In place of calculations or measurements, all entries below give a machine-learned model's estimate of what the named method would yield. Some random noise has been added.

Note that the ML-HSE06 interstitial detachment energy (cost of moving the added interstitial far from the cluster, all species neutral) for the Hf_i defect held at a complex of one vacancy and two Ga on adjoining lattice sites in silicon is 2.34 eV.
Within ML-HSE06, the pair binding energy for Cu substituting for Ge as a nearest neighbour of the Ni_Si substitutional defect in SiGe (remark: all defects neutral) comes to 0.2 eV.
ML-HSE06 | a vacancy decorated with one Sb and two C on adjacent substitutional sites in silicon (remark: all defects neutral) | total vacancy-dopant binding energy | 2.8 eV
ML-HSE06 predicts the neutral-pair binding energy (positive when the pair is more stable than its separate neutral parts) for substitutional Sn on the Si site directly beside the Sc-on-Ge substitution in SiGe to be 0.6 eV.
For a system consisting of V3Ge on Si(111) with interstitial Ru at the interface (remark: an idealized interface), the ML-r2SCAN segregation energy per atom (most stable interface position minus a position inside the semiconductor) is -3.6 eV.
If you need the pair binding strength (energy by which the neutral pair lies below its separate neutral constituents) for InGaAs2 containing the B interstitial and an interstitial W atom as nearest neighbours, ML-HSE06 gives about 2.25 eV.
With exchange and correlation described by ML-r2SCAN, the relaxed adhesion energy (work per area to split the interface, minimized over which surface keeps the impurity) for In(101) on aluminium diboride-type MgB2(10-11) with 11.9 atoms of S per square nanometre trapped beneath the film (remark: not checked against measurements) is 1.3 J/m2.
With exchange and correlation described by ML-r2SCAN, the energy of segregation (dopant at the optimal interface site minus dopant in the semiconductor) for an interface between Zr5Ge3 and SiGe(001) containing interstitial Mn (remark: an idealized interface) is about -2.3 eV.
What does ML-HSE06 give for the sequential binding energy (energy with which the preformed neutral cluster holds one further neutral interstitial) of the Sb4V complex in silicon with interstitial Ta attached? 1.1 eV.
The table lists the ML-r2SCAN+rVV10 relaxed separation energy per unit area for Na(110) on TiSi2(001) (C54 structure) with C at a coverage of 1.50 ML where the two meet (remark: this method has passed no lab check, and failed one on pairs that react) as about 0.9 J/m2.
Evaluating the interface segregation energy (referenced to the dopant inside the semiconductor, negative if the best interface site attracts it) for a single Fe interstitial at the interface between Nb3Pt (relaxed from COD 1538015) and Si(001) (remark: an idealized interface) with ML-r2SCAN gives -2.3 eV.
The ML-r2SCAN+rVV10 result for the relaxed work of separation (cost per unit area of detaching the film, with the impurity on the more favourable face) of Mo(110) deposited over 8.7e14 S atoms per square centimetre on B-ended aluminium diboride-type TiB2(0001) (remark: this method has passed no lab check, and failed one on pairs that react) is about 0.61 J/m².
For the Fe interstitial trapped by the vacancy-centred Se2V cluster in germanium, the ML-HSE06 incremental binding energy (separate cluster and interstitial minus the combined complex, all neutral) is 2.3 eV.
Question: For the N monovacancy paired with the Br-on-N substitution at nearest-neighbour distance in cubic BN, what is the defect-pair binding energy (all species neutral, positive for attraction) in ML-HSE06? Answer: about 3.1 eV.
System: TiN(001) on rhombohedral perovskite-type LaAlO3(11-20) with F impurities at 4.9e14 cm⁻² where the two meet (remark: this method failed a lab check: a work of adhesion's change between two substrates); functional: ML-r2SCAN+rVV10; work of separation (relaxed separated slabs minus the joined interface, per unit area, with the impurity on its preferred side): 1.9 J/m².
